Formula & Space group & Method & Predicted bandgap energy [eV] \\
\hline
Sr$_{4}$AuBiTe$_{2}$ & P$\bar{1}$, triclinic & ML-hybrid DFT (HSE06) & 1.28 \\
YHfZr$_{4}$GeNbO$_{16}$ & P$\bar{4}$2m, tetragonal & ML-GW (G0W0 from r²SCAN) & 5.56 \\
Ge3Hf3NbO8 & R-3m & ML-hybrid DFT (HSE06) & 0.00 \\
LaP5O14 & Pmna & ML-hybrid DFT (HSE06) & 7.50 \\
AuAlWO$_{6}$ & P2$_{1}$/c, monoclinic & ML-hybrid DFT (HSE06) & 2.90 \\
Tl2PbPuS4 & P2/m & ML-hybrid DFT (HSE06) & 0.88 \\
La$_{3}$BiS$_{7}$ & Cmcm, orthorhombic & ML-hybrid DFT (HSE06) & 0.75 \\
Cs$_{2}$RbMgBr$_{5}$ & Immm, orthorhombic & ML-hybrid DFT (HSE06) & 4.87 \\